A fitted model's guesses (not simulated directly):

[ML-HSE06 hybrid DFT] Ni₃Fe₁₀O₁₈ (space group P-3): predicted band gap = 2.71 eV